Surrogate-model predictions

Li(110) deposited on BaO(001) was studied in ML-predicted r2SCAN+rVV10 (remark: this method failed a lab check: a work of adhesion's change between two substrates), where its work of interfacial separation per unit area equals 0.8 J m-2. Within ML-predicted r2SCAN+rVV10, a cubic InSb(110)/trigonal BiPO4(10-10) stack is found to have an interface separation energy of 0.4 J m-2. a rhombohedral RbErO2(0001)/fluorite CaF2(111) stack was studied in ML-predicted r2SCAN+rVV10, where its interface separation energy equals 0.2 J m-2. R-3c Zr3O(0001) on Fd-3m ZnGa2O4(111) was studied in ML-predicted r2SCAN+rVV10 (remark: this method failed a lab check: work of separation), where its interface separation energy equals 3.6 J m-2. Within ML-predicted r2SCAN+rVV10, a 1T'-MoTe2(001)/rhombohedral NaInSe2(01-12) stack (remark: this method failed a lab check: work of separation) is found to have an interface separation energy of 0.2 J m-2. Within ML-predicted r2SCAN+rVV10, a cubic Si(100)/rhombohedral SnSb2Te4(0001) stack is found to have an interface separation energy of 0.8 J m-2. an orthorhombic Na2S5(001)/pyrochlore La2Sn2O7(100) stack was studied in ML-predicted r2SCAN+rVV10, where its interface separation energy equals 1.1 J m-2. Within ML-predicted r2SCAN+rVV10, Im-3m Cs(110) on R-3m GeSb2Te4(0001) (remark: this method failed a lab check: work of separation) is found to have an interface separation energy of 0.7 J m-2. Within ML-predicted r2SCAN+rVV10, a fcc Co(100)/zinc-blende ZnTe(100) stack (remark: this method failed a lab check: work of separation) is found to have an interface separation energy of 1.6 J m-2. a body-centered tetragonal In(101)/rhombohedral AlF3(10-11) stack was studied in ML-predicted r2SCAN+rVV10 (remark: this method failed a lab check: work of separation), where its interface separation energy equals 0.2 J m-2. a cubic MnS(100)/orthorhombic CaSO4(010) stack was studied in ML-predicted r2SCAN+rVV10, where its interface separation energy equals 0.5 J m-2. Within ML-predicted r2SCAN+rVV10, P-3m1 TiSe2(0001) on F-43m TmNiSb(110) (remark: this method failed a lab check: work of separation) is found to have an interface separation energy of 1.3 J m-2. a cubic K2SnCl6(110)/cubic CsAu(110) stack was studied in ML-predicted r2SCAN+rVV10, where its interface separation energy equals 0.3 J m-2. a fluorite-type PtIn2(110)/orthorhombic BaZnF4(110) stack was studied in ML-predicted r2SCAN+rVV10 (remark: this method failed a lab check: work of separation), where its interface separation energy equals 0.7 J m-2. Within ML-predicted r2SCAN+rVV10, a chalcopyrite CaGeN2(001)/trigonal CaMg2Sb2(0001) stack is found to have an interface separation energy of 1.4 J m-2. Within ML-predicted r2SCAN+rVV10, a MAX-phase V2GaC(0001)/rhombohedral AlF3(01-12) stack (remark: this method failed a lab check: work of separation) is found to have an interface separation energy of 1 J m-2.